At the ML-r²SCAN with spin–orbit coupling level, AgAs<sub>3</sub>O<sub>4</sub> (Pbca, no. 61) shows a conduction spin splitting coefficient α of 0.000 eV Å.